Machine-learning estimates, not calculations

## 3C-SiC, C vacancy next to a Ni_i interstitial
ML-estimated HSE06 results
binding energy (positive if they attract) (v_C(+1) + Ni_i(0) → v_C–Ni_i(+1)): 1.69 eV

## theta-Al2O3 (C2/m), nearest-neighbour pair of interstitial K and Sn substituting for Al
ML-estimated HSE06 results
remark: shallow levels aren't counted
thermodynamic charge transition level (+2/0) from the valence band: 4.42 eV

## low quartz (SiO2), Ga on Si's site next to interstitial N
surrogate HSE06 results
remark: shallow levels aren't counted
transition level above valence band (0/-1): 4.25 eV

## monoclinic HfO2 (P21/c), Al on Hf's site next to Lu on Hf's site
ML-predicted HSE06 results
remark: shallow levels aren't counted
E(0/-2) − E_VBM: 1.43 eV